Zr4GeC2S (space group P-6m2)
functional: ML-r2SCAN meta-GGA
interband ε2 (3 eV): 11.4

La6Al8Zn8Ga3Ag2 (space group P3)
functional: ML-r2SCAN meta-GGA
interband ε2 (3 eV): 15.1